- Al2Te2S in P2_1, Al hopping between interstitial positions, ion charge: 3, path: the easiest: ML-r2SCAN+rVV10 on a learned potential's paths activation energy for migration 0.79 eV
- CrVSe5 in P21/m: ML-r2SCAN+rVV10 Drude plasma frequency 1.59 eV
- amorphous Ga oxynitride with 81% N: ML-r2SCAN+rVV10 (remark: a learned potential made the glass) modulus of elasticity in tension 139 GPa
- CaGeB2O6 in I4/mcm: ML-HSE06 predicted electronic band gap 6.26 eV